Machine-learned estimates follow: all values approximate what the named method would give, and none is a calculation or measurement. Some random noise has been added.

According to estimated HSE, the binding energy (positive if they attract) (between neutral defects) for the Y_Si-Al_Ge associate in zinc-blende SiGe (modeled as an ordered alloy) equals 1.3 eV.
When an overlayer of Bi(0001) on WO3(-101) with S at a coverage of 0.50 ML at the buried interface (remark: this method failed a lab check: a work of adhesion's change between two substrates) is treated with estimated r²SCAN+rVV10, the relaxed adhesion energy (work per area to split the interface, minimized over which surface keeps the impurity) is 0.5 J/m².
For Ba on Si's site next to Cd on Si's site in ZrSiO4 (I41/amd), the binding energy Eb (neutral defects, energy released on pairing) at the estimated HSE level of theory is 0.4 eV.
Property: interstitial binding energy (relative to the existing neutral cluster and a distant neutral interstitial, positive if bound); system: a vacant site bordered by three Be in substitutional positions in diamond cubic Si (Fd-3m) after capturing Al at an interstitial site; estimated HSE value: 3.40 eV.
The trap binding energy (last interstitial only, all species neutral, positive if trapped) for the vacancy-centred In4V cluster in Si with Zr at an interstitial site attached, according to estimated HSE, is 1.13 eV.
The value we adopt for the estimated r²SCAN relaxed film-substrate work of separation of a film of Sn(100) on PtSi(111) with S at an areal density of 5.3 nm^-2 at the interface (remark: not checked against measurements) is 0.8 J/m².
The estimated r²SCAN prediction for the interfacial segregation energy of an extra Na atom between lattice sites at an interface site in the NbCo2Ga/Si(001) stack (remark: an idealized interface) is -2.3 eV.
Modelling a nearest-neighbor Vac$_\text{Zn}$–S$_\text{i}$ pair in B4 zinc oxide with estimated HSE, one finds that the binding energy (positive if they attract) (between neutral defects) is 4.0 eV.
For a system consisting of an interstitial vanadium atom held at a complex of one vacancy and three Ga on adjoining lattice sites in diamond-cubic Ge (remark: all defects neutral), the estimated HSE stepwise interstitial binding energy is 2.29 eV.
The binding energy Eb for neutral defects (positive = bound) obtained with estimated HSE for the Pd_Zr–v_O center in baddeleyite (ZrO₂) is 5.2 eV.
